# Output of a DFT surrogate for real and hypothetical materials (not simulated directly)

We ran ML-r2SCAN on Y2Cr4Zn3C3 (No. 31) and found that its enthalpy of formation is -0.2 eV per atom.
We ran ML-r2SCAN+rVV10 with HSE06 band edges on monolayer MoSe2 on Td-MoTe2 (remark: this method failed a lab check) and found that its φBn is 0.9 eV.
We ran ML-r2SCAN+rVV10 with HSE06 band edges on tetragonal TiAl3(112)/monoclinic LuNbO4(010) (remark: this method failed a lab check) and found that its φBn is 0.6 eV.
We ran ML-HSE06 + SOC on Zn0.875Mg0.125Se0.625Te0.375/InP on InP(001) (remark: this method failed a lab check) and found that its valence band offset (Zn0.875Mg0.125Se0.625Te0.375 relative to InP) is 0.0 eV.
We ran ML-r2SCAN on Sr3NbTlP4O16 (Cmce) and found that its direction-averaged phonon thermal conductivity of the isotopically pure crystal at room temperature from the Boltzmann transport equation with r2SCAN is 1.0 W m-1 K-1.
When Ba2YBiO6 (111) (No. 225) (from the bulk band edges) is calculated with ML-r2SCAN, the ionisation energy is 4.1 eV.
We ran an ML model of a dielectric-dependent hybrid + SOC on β-Al1.25Ga0.75O3/β-Al1.25In0.25Ga0.5O3 on β-Al0.25In0.25Ga1.5O3(−201) (remark: this method failed a lab check) and found that its valence band offset (β-Al1.25Ga0.75O3 relative to β-Al1.25In0.25Ga0.5O3) is -0.1 eV.
We ran ML-r2SCAN+rVV10 on CsRbCdBr4 (No. 11) and found that its electron effective mass m* is 0.4 m_0.
When O on N's site in KB4C2N3 (Amm2) is calculated with ML-HSE06 (remark: further charges may be stable), the donor level (+1/0) above Ev is 2.3 eV.
We ran ML-r2SCAN+U+rVV10 on Fr6Ca5MnV3Cl27 (11-1) (No. 15) (from the bulk band edges) and found that its ionisation energy is 5.9 eV.
We ran ML-r2SCAN on CaScNO (No. 160) and found that its εs is 30.
We ran ML-r2SCAN+rVV10 on glassy (WO3)0.684(La2O3)0.171(Sc2O3)0.145 (remark: a learned potential made the glass) and found that its ΔEf is -2.9 eV per atom.
When Ca4HoO(BO3)3 (No. 8) is calculated with ML-r2SCAN, the bulk modulus is 109 GPa.
When MgSc2SnO6 (No. 146) (T = 300 K) is calculated with ML-r2SCAN+U, the isotope-pure lattice thermal conductivity (LTC) is 11 W m-1 K-1.
When Ag2SnF6 (No. 136) is calculated with ML-r2SCAN, the hole effective mass is 6 m_0.
When MgMn4S5 (No. 1) is calculated with ML-r2SCAN, quasi-harmonic to first order, the direction-averaged linear expansion coefficient αL(300 K) computed with the r2SCAN functional is 5 ppm/°C.
When the (100) surface of Ca2AlSbO6 (I4/m) is calculated with an ML model of the study of adsorption in HSE06+D4 (starting from r2SCAN's structures), the adsorption energy E_ads of OH calculated using HSE06 with the D4 dispersion correction is 0.2 eV.
We ran ML-HSE06 + SOC on ZnxCd1−xSe (x = 0.1875)/Zn0.5625Cd0.3125Mg0.125Se on Cd0.75Mg0.25Se(110) (remark: this method failed a lab check) and found that its conduction band offset (Zn0.5625Cd0.3125Mg0.125Se relative to Zn0.1875Cd0.8125Se) is 0.2 eV.
We ran ML-r2SCAN on La4MgS2 (No. 63) and found that its enthalpy of formation is -1.3 eV per atom.
When Os in Pt at 900 K is calculated with ML-r2SCAN, the intergranular segregation free energy is 0.0 eV.
When ordered Mn3Sn0.125Ge0.875O4F2 (No. 8) is calculated with ML-r2SCAN+U, the shear modulus G is 40 GPa.
We ran ML-PBEsol on La5Y3Be2V4Ru6 (No. 6) and found that its room-temperature resistivity is 148 micro-ohm cm.
When Ni14CuSi (No. 5) is calculated with ML-r2SCAN, the ħω_p is 4.4 eV.
When K2Nb3VO11 (No. 1) is calculated with ML-r2SCAN, the predicted band-gap energy is 2.5 eV.
We ran ML-r2SCAN on a neutral vacant Si site in Zr16Tl3InSi8 (No. 8) (Si-rich limit) and found that its E_form is 3.5 eV.
When amorphous W93Ta7 oxide is calculated with ML-r2SCAN with HSE06's shift (remark: a learned potential made the glass; this method failed a lab check), the predicted Tauc gap energy ET is 3.9 eV.
We ran ML-r2SCAN with HSE06 band edges on a vacant Cd site in NiCdO2 (No. 8) (in the growth environment that most promotes this defect) (remark: further charges may be stable) and found that its formation energy with the Fermi level at midgap is 2.8 eV.
We ran ML-r2SCAN+rVV10 on SbBr2Cl2 (P4132) and found that its hole effective mass is 6 m_0.
We ran ML-r2SCAN on Ni/V site exchange in V7Ni (No. 65) (charge: 0) and found that its close anti-site pair energy is 0.0 eV.
We ran ML-HSE06 + SOC on GaAs1−xSbx (x = 0.5)/Al0.25Ga0.75As0.8125Sb0.1875 on InP(001) (remark: this method failed a lab check) and found that its valence band offset (GaAs0.5Sb0.5 relative to Al0.25Ga0.75As0.8125Sb0.1875) is 0.2 eV.
We ran ML-r2SCAN with HSE06 band edges on H in an interstitial position in SnCu2F8 (No. 14) (remark: further charges may be stable) and found that its donor level (+1/0) above Ev is 3.2 eV.
When a Na interstitial in sodium oxide (No. 225) is calculated with ML-DD-RSH-CAM (remark: further charges may be stable), the donor level (+1/0) above Ev is 5.7 eV.